Estimates for ideal, clean interfaces

Within ML-estimated r2SCAN+rVV10, Be2C(111) (Fm-3m) with a CsS(010) (Immm) overlayer is found to have a work of interfacial separation of 0.37 J m⁻². Within ML-estimated r2SCAN+rVV10, CuPd(110) on Ti-ended Ti5Si3(10−11) (Mn5Si3 structure) (remark: this method has passed no lab check, and failed one on pairs that react) is found to have a work of separation (WoS) of 4.06 J m⁻².